* AlLaTeH2Cl4 (space group C2/m, no. 12): ML-r2SCAN+rVV10 and r2SCAN highest polar LO phonon frequency 2303 1/cm